Estimated by a model fitted to DFT

When monoclinic Ta$_6$S(100) on top of hexagonal tungsten carbide (11-20) is calculated with ML-r²SCAN+rVV10, the work of separation per unit area is 4.22 J/m2.
When ZrSi2-type hafnium digermanide (021) on top of L12 ThRh$_3$(110) is calculated with ML-r²SCAN+rVV10, the work of separation per unit area is 4.17 J/m2.
We ran ML-r²SCAN+rVV10 on orthorhombic Sr$_3$GeO(100) on top of trigonal lanthanum oxyselenide (0001) and found that its work of separation per unit area is 0.62 J/m2.
We ran ML-r²SCAN+rVV10 on hexagonal gallium nitride (11-20) on top of rhombohedral RbLaO$_2$(10-14) and found that its work of separation per unit area is 1.54 J/m2.
We ran ML-r²SCAN+rVV10 on orthorhombic silver sulfate (011) on top of orthorhombic strontium pyrotantalate (010) and found that its work of separation per unit area is 0.96 J/m2.
When rutile ruthenium dioxide (100) on top of hexagonal molybdenum disulfide (0001) is calculated with ML-r²SCAN+rVV10 (remark: this method failed a lab check: work of separation), the work of separation per unit area is 0.34 J/m2.
When a gold(001) coating on yttrium tantalate (010) is calculated with ML-r²SCAN+rVV10 (remark: this method failed a lab check: a work of adhesion's change between two substrates), the interface separation energy is 0.61 J/m2.
We ran ML-r²SCAN+rVV10 on C40 tantalum digermanide (10-10) on top of orthorhombic barium titanate (010) (remark: this method failed a lab check: work of separation) and found that its work of separation per unit area is 1.84 J/m2.
We ran ML-r²SCAN+rVV10 on rhombohedral HgIn(10-14) on top of cubic lead selenide (100) (remark: this method failed a lab check: work of separation) and found that its work of separation per unit area is 0.63 J/m2.
We ran ML-r²SCAN+rVV10 on Fm-3m Pd(100) on P-3m1 Nd2O3(0001) (remark: this method failed a lab check: work of separation) and found that its work of separation per unit area is 1.46 J/m2.
We ran ML-r²SCAN+rVV10 on cubic Ba$_3$SnO(111) on top of trigonal erbium oxyselenide (0001) (remark: this method failed a lab check: work of separation) and found that its work of separation per unit area is 1.29 J/m2.
We ran ML-r²SCAN+rVV10 on tetragonal thorium oxyselenide (001) on top of orthorhombic antimony trisulfide (100) and found that its work of separation per unit area is 0.22 J/m2.
When tetragonal pentatungsten trisilicide (100) on top of orthorhombic barium bromide (100) is calculated with ML-r²SCAN+rVV10 (remark: this method failed a lab check: work of separation), the work of separation per unit area is 0.72 J/m2.
When Fm-3m ThSe(100) on Pnnm In4Se3(010) is calculated with ML-r²SCAN+rVV10 (remark: this method failed a lab check: work of separation), the work of separation per unit area is 0.56 J/m2.
When cubic SrHg(110) on top of rhombohedral cesium oxide (10-14) is calculated with ML-r²SCAN+rVV10 (remark: this method failed a lab check: work of separation), the work of separation per unit area is 0.76 J/m2.
We ran ML-r²SCAN+rVV10 on α-Al(111) on top of tetragonal iron palladium (101) and found that its work of separation per unit area is 3.32 J/m2.
When cubic magnesium ditelluride (110) on top of cubic strontium zirconate (110) is calculated with ML-r²SCAN+rVV10, the work of separation per unit area is 0.94 J/m2.
We ran ML-r²SCAN+rVV10 on L12 HfIr$_3$(111) on top of hexagonal Al$_5$C$_3$N(0001) (remark: this method failed a lab check: work of separation) and found that its work of separation per unit area is 2.39 J/m2.
We ran ML-r²SCAN+rVV10 on tetragonal CoPt(101) on top of C49 zirconium disilicide (021) and found that its work of separation per unit area is 3.57 J/m2.
When cubic niobium nitride (100) on top of cubic boron nitride (100) is calculated with ML-r²SCAN+rVV10 (remark: this method failed a lab check: work of separation), the work of separation per unit area is 2.83 J/m2.
When tetragonal BaNb$_4$O$_6$(001) on top of cubic rubidium chloride (100) is calculated with ML-r²SCAN+rVV10 (remark: this method failed a lab check: work of separation), the work of separation per unit area is 0.44 J/m2.
When cubic SrHg(100) on top of titanium disilicide (111) [Fddd] is calculated with ML-r²SCAN+rVV10, the work of separation per unit area is 1.93 J/m2.
We ran ML-r²SCAN+rVV10 on I4/mmm TiGa3(112) on C2/m NbSb2(20-1) and found that its work of separation per unit area is 1.69 J/m2.
We ran ML-r²SCAN+rVV10 on rhombohedral lanthanum aluminate (0001) on top of rosiaite-type lead metaantimonate (11-20) and found that its work of separation per unit area is 2.08 J/m2.